Learned estimates of DFT results for possibly hypothetical materials (not first-principles results):

ML-r2SCAN+U run on monoclinic Lu₂Ti₂V₄O₁₅ (space group C2/c) finished: E_form = -3.03 eV atom⁻¹
ML-r2SCAN+U run on orthorhombic Hf₂Zr₂MnP₆O₂₄ (space group Cmce) finished: E_form = -3.04 eV atom⁻¹